Estimated by a model fitted to DFT

Crystal  Theory  Work of separation [J/m²]
Pnnm RuSb2(110) on P-3m1 Hf2N2S(0001)  ML-estimated r2SCAN+rVV10  0.6